Estimated by a model fitted to DFT

1. 4H-SiC in P63mc, O on C's site next to Sc on Si's site: ML-estimated HSE06 energy lowering upon pairing, O_C(0) + Sc_Si(-1) → O_C–Sc_Si(-1) 1.57 eV
2. alpha-quartz SiO2, complex of a Sc atom occupying a Si site and a Fe_i interstitial: surrogate HSE06 neutral binding energy 4.51 eV
3. bixbyite In2O3, Zn on In's site next to interstitial Cr: surrogate HSE06 pair binding energy for a Fermi level at mid-gap 2.04 eV
4. InGaZnO4 in P2/m, Al_In-Zn_Ga complex, an ordered alloy: estimated HSE06 binding energy for Al_In(+1) + Zn_Ga(0) → Al_In–Zn_Ga(+1) 0.26 eV